None of the values below was calculated or measured; each is a machine-learned estimate of what the named method would yield. Some random noise has been added.

Going by ML-HSE06 hybrid DFT, the binding energy (positive if they attract) (between neutral defects) for Ba replacing Ge adjacent to Cu replacing Si in zinc blende SiGe (F-43m, compositionally ordered alloy) should be 1.9 eV.
For a system consisting of S on Si's site next to interstitial Li in diamond cubic Si (Fd-3m), the ML-HSE06 hybrid DFT binding energy (positive = bound) for neutral pair from neutral constituents is 0.7 eV.
Method: ML-HSE06 hybrid DFT; property: binding energy (positive if they attract) (between neutral defects); structure: a complex of titanium in an interstitial position and vanadium in an interstitial position in diamond-cubic germanium (Fd3̄m); value: about 1.4 eV.
Modelling a Cr atom occupying a Ge lattice site neighboring a Co atom occupying a Si lattice site (Cr(Ge)–Co(Si)) in zinc-blende SiGe (alloy in an ordered configuration) with ML-HSE06 hybrid DFT, one finds that the pairing energy (energy cost of separating the pair) for neutral defects is about 1.41 eV.
The ML-HSE06 hybrid DFT stepwise interstitial binding energy for an extra chlorine atom between lattice sites attached to a vacant site bordered by one B in substitutional positions in diamond cubic elemental silicon (remark: all defects neutral) is 4.45 eV.
The short answer is that the ML-HSE06 hybrid DFT complex binding energy for neutral defects (positive if bound) for substitutional niobium adjacent to an interstitial boron atom ($\mathrm{Nb_{Si}}$–$\mathrm{B_{i}}$) in diamond cubic silicon (#227) is 2.1 eV.
The ML-HSE06 hybrid DFT result for the pairing energy for neutral defects (energy released on pairing) of Zn on Si's site next to interstitial Fe in diamond cubic Si (Fd-3m) is about 1.8 eV.
Within ML-HSE06 hybrid DFT, the capture energy (drop in energy on adding one neutral interstitial to the neutral cluster) for a single tungsten interstitial held at a cluster of two Ge substituted next to a vacancy in Si-I comes to 2.8 eV.
The association energy (positive if bound) for neutral pair from neutral constituents obtained with ML-HSE06 hybrid DFT for a substitutional Se impurity next to interstitial vanadium in Si (silicon) is 0.64 eV.
What does ML-HSE06 hybrid DFT give for the association energy (energy cost of separating the pair) for neutral pair from neutral constituents of a defect pair of a La substitutional on Si and an Ag substitutional on Ge in zinc-blende SiGe (F-43m, compositionally ordered alloy)? about 1.70 eV.
Density functional theory with ML-HSE06 hybrid DFT puts the Eb for neutral defects (energy cost of separating the pair) for Sb on Si's site next to interstitial H in zinc-blende SiGe (F-43m, an ordered alloy) at 0.38 eV.
Method: ML-HSE06 hybrid DFT; property: binding energy (neutral defects, > 0 is attractive); structure: Sn on Ge's site next to interstitial W in diamond-cubic Ge (Fd-3m); value: about -0.02 eV.
Within ML-HSE06 hybrid DFT, the E_bind for neutral defects (positive means attraction) for Na on Ge's site next to interstitial Pd in diamond-cubic Ge (Fd-3m) comes to 2.48 eV.
The ML-HSE06 hybrid DFT data give the vacancy-dopant cluster binding energy (amount by which the neutral cluster lies below all its isolated neutral parts) for a vacancy decorated with two C and two Be on adjacent substitutional sites in diamond cubic Si (Fd-3m) as 3.74 eV.
